Estimates, from a fitted model

compound | ML-estimated band gap [eV]
cubic Li0.05Na0.95F (Fm-3m, cubic): 10.90
ZnO0.22S0.78: 3.07
Y4BaSi5O17: 6.84
Cd0.9Ni0.1Se: 1.63
Mo0.26W0.74S1.6O0.4: 1.92
Ga3Dy2Li2Cs3Se10: 2.47
Ba0.92C0.08SrMo2O8: 4.48
Zr0.78Ti0.22S2.92: 1.61